Ag3Ba in contact with amorphous ZrO2
functional: ML-r²SCAN
remark: a learned potential made the glass; this method failed a lab check
effective work function: 3.54 eV

Cd3Be in contact with amorphous ZrO2
functional: ML-r²SCAN
remark: a learned potential made the glass; this method failed a lab check
effective work function: 3.76 eV

crystalline HfMoC2 in contact with amorphous HfO2
functional: ML-r²SCAN
remark: a learned potential made the glass; this method failed a lab check
effective work function: 4.15 eV

La3Cd in contact with amorphous Al2O3
functional: ML-r²SCAN
remark: a learned potential made the glass; this method failed a lab check
effective work function: 3.40 eV

crystalline NbW on amorphous HfO2
functional: ML-r²SCAN
remark: a learned potential made the glass; this method failed a lab check
effective work function: 3.86 eV

NiY in contact with amorphous HfO2
functional: ML-r²SCAN
remark: a learned potential made the glass; this method failed a lab check
effective work function: 3.34 eV

TiSi3 on amorphous SiO2
functional: ML-r²SCAN
remark: a learned potential made the glass; this method failed a lab check
effective work function: 4.26 eV

crystalline Mo3WC4 in contact with amorphous HfO2
functional: ML-r²SCAN
remark: a learned potential made the glass; this method failed a lab check
effective work function: 4.32 eV

Nb3Au in contact with amorphous ZrO2
functional: ML-r²SCAN
remark: a learned potential made the glass; this method failed a lab check
effective work function: 4.01 eV

largely disordered CaCr on amorphous ZrO2
functional: ML-r²SCAN
remark: a learned potential made the glass; this method failed a lab check
effective work function: 3.52 eV

Y3Ta on amorphous ZrO2 with 2 O/nm² between them
functional: ML-r²SCAN
remark: a learned potential made the glass; this method failed a lab check
effective work function: 3.52 eV

Pb3Mn in contact with amorphous HfSiO4
functional: ML-r²SCAN
remark: a learned potential made the glass; this method failed a lab check
effective work function: 4.27 eV

CoV on amorphous HfO2
functional: ML-r²SCAN
remark: a learned potential made the glass; this method failed a lab check
effective work function: 3.95 eV

crystalline TaC in contact with amorphous Al2O3
functional: ML-r²SCAN
remark: a learned potential made the glass; this method failed a lab check
effective work function: 3.80 eV

largely disordered Ca in contact with amorphous Al2O3, with 7 interfacial O atoms per nm²
functional: ML-r²SCAN
remark: a learned potential made the glass; this method failed a lab check
effective work function: 3.11 eV

PtY in contact with amorphous SiO2
functional: ML-r²SCAN
remark: a learned potential made the glass; this method failed a lab check
effective work function: 3.27 eV

ZrY in contact with amorphous HfO2
functional: ML-r²SCAN
remark: a learned potential made the glass; this method failed a lab check
effective work function: 3.31 eV

largely disordered Mo3Y in contact with amorphous ZrO2, with 7 interfacial O atoms per nm²
functional: ML-r²SCAN
remark: a learned potential made the glass; this method failed a lab check
effective work function: 3.61 eV

Lu3Be on amorphous Al2O3
functional: ML-r²SCAN
remark: a learned potential made the glass; this method failed a lab check
effective work function: 3.41 eV

Ni3Hf in contact with amorphous ZrO2
functional: ML-r²SCAN
remark: a learned potential made the glass; this method failed a lab check
effective work function: 4.05 eV

crystalline Nb3Ir in contact with amorphous ZrO2
functional: ML-r²SCAN
remark: a learned potential made the glass; this method failed a lab check
effective work function: 3.83 eV

largely disordered LaTc in contact with amorphous ZrO2, with 7 interfacial O atoms per nm²
functional: ML-r²SCAN
remark: a learned potential made the glass; this method failed a lab check
effective work function: 3.42 eV

Ir3Co on amorphous ZrO2
functional: ML-r²SCAN
remark: a learned potential made the glass; this method failed a lab check
effective work function: 4.79 eV

Cd on amorphous ZrO2
functional: ML-r²SCAN
remark: a learned potential made the glass; this method failed a lab check
effective work function: 3.86 eV

CoTa in contact with amorphous Al2O3
functional: ML-r²SCAN
remark: a learned potential made the glass; this method failed a lab check
effective work function: 3.88 eV

Ba3Co on amorphous HfO2
functional: ML-r²SCAN
remark: a learned potential made the glass; this method failed a lab check
effective work function: 3.25 eV

PtMg in contact with amorphous Al2O3
functional: ML-r²SCAN
remark: a learned potential made the glass; this method failed a lab check
effective work function: 3.72 eV

IrRe in contact with amorphous Al2O3, with 7 interfacial O atoms per nm²
functional: ML-r²SCAN
remark: a learned potential made the glass; this method failed a lab check
effective work function: 6.06 eV

Nb3Hf in contact with amorphous Al2O3
functional: ML-r²SCAN
remark: a learned potential made the glass; this method failed a lab check
effective work function: 3.78 eV

crystalline SrAlN2 in contact with amorphous ZrO2
functional: ML-r²SCAN
remark: a learned potential made the glass; this method failed a lab check
effective work function: 3.71 eV

crystalline RuTi on amorphous Al2O3
functional: ML-r²SCAN
remark: a learned potential made the glass; this method failed a lab check
effective work function: 4.12 eV

RhHf in contact with amorphous Al2O3
functional: ML-r²SCAN
remark: a learned potential made the glass; this method failed a lab check
effective work function: 3.90 eV